Machine-learning estimates (not calculations):

[ML-r²SCAN] TaNiSAl (F4̄3m, #216): phonon free energy at 600 K = -107 meV atom⁻¹